# Predictions of a model fitted to DFT for possibly hypothetical materials (not simulated directly)

With ML-r²SCAN+rVV10 with HSE06 band edges, we obtain for Os(0001) on SrO(001) an electron injection barrier of 2.77 eV.

Calculations on Ir(001) on B2O3(01−11) (trigonal boria structure) with ML-r²SCAN+rVV10 with HSE06 band edges yield an electron injection barrier of 4.08 eV.

Calculations on Fe(110) on Li3PO4(010) with ML-r²SCAN+rVV10 with HSE06 band edges yield an electron injection barrier of 3.86 eV.

Calculations on Be(0001) on α-cristobalite-type SiO2(001) with ML-r²SCAN+rVV10 with HSE06 band edges yield an electron injection barrier of 3.03 eV.